Estimated by a model fitted to DFT

When one P atom in place of a host Si atom in the first coordination shell of the N_Si substitutional defect in SiGe, ordered as zinc blende (the real alloy is random) is calculated with ML-predicted HSE06, the binding energy (positive if they attract) (N_Si(0) + P_Si(+1) → N_Si–P_Si(+1)) is 0.18 eV.
When a Cd atom occupying a Ga site next to I in place of one N atom in wurtzite GaN is calculated with estimated HSE06, the complex binding energy, Cd_Ga(-1) + I_N(+2) → Cd_Ga–I_N(+1) is 1.27 eV.
We ran ML-estimated HSE06 on a Cl_C substitution paired with a Cl_Si substitution in zinc-blende SiC and found that its charge-conserving binding energy for Cl_C(+1) + Cl_Si(+1) → Cl_C–Cl_Si(+2) is 2.54 eV.
When Ag at a site normally held by Ga directly beside the Be_Ga substitutional defect in monoclinic Ga2O3 is calculated with ML-predicted HSE06, the energy gain upon Ag_Ga(-1) + Be_Ga(-1) → Ag_Ga–Be_Ga(-2) is 0.07 eV.
When the first-neighbour pair formed by one Ta atom in place of a host Zr atom and the Mo_Zr substitutional defect in monoclinic ZrO2 is calculated with estimated HSE06, the binding energy for Mo_Zr(+2) + Ta_Zr(+1) → Mo_Zr–Ta_Zr(+3) is -0.22 eV.
We ran surrogate HSE06 on a Li_i interstitial beside a N atom occupying a Ge site in germanium and found that its association energy for N_Ge(-1) + Li_i(+1) → N_Ge–Li_i(0) is 0.98 eV.
We ran ML-HSE06 on the 1NN complex of H at an interstitial site with Ni on the Mg sublattice in MgO (Fm-3m) and found that its binding energy (positive if they attract) (Ni_Mg(0) + H_i(-1) → Ni_Mg–H_i(-1)) is 1.05 eV.
When a complex of a K_i interstitial and a N interstitial in monoclinic HfO2 is calculated with ML-HSE06, the binding energy (positive if they attract) (K_i(+1) + N_i(+2) → K_i–N_i(+3)) is -0.15 eV.